1. Pt5Ga3/ZnSe (110) Schottky contact: ML-r2SCAN with HSE06 band edges (remark: this method failed a lab check) Φ_Bn 1.03 eV
2. Sc/Ge (110) Schottky contact: ML-r2SCAN with HSE06 band edges (remark: this method failed a lab check) Φ_Bn 0.49 eV
3. HfPt3/Ge (100) Schottky contact: ML-r2SCAN with HSE06 band edges (remark: this method failed a lab check) Φ_Bn 0.59 eV
4. V2AlC/3C-SiC (100) Schottky contact: ML-r2SCAN with HSE06 band edges (remark: this method failed a lab check) Φ_Bn 0.30 eV